Compound  Space group  Case  Theory  Ionization energy [eV]
Ba$_{2}$Be$_{15}$Ge$_{14}$As$_{9}$P$_{21}$ (110)  I$\bar{4}$3m  from the bulk band edges  ML-DFT (r2SCAN)  5.11
Sr$_{3}$Sc$_{2}$O$_{5}$S (001)  P4/mmm  from the bulk band edges  ML-hybrid DFT (HSE06)  6.25